At the ML-DFT (r2SCAN) level, GeN2Ti3(10-12) (space group P6_3/mmc, No. 194) shows a surface formation energy of 1.76 J/m².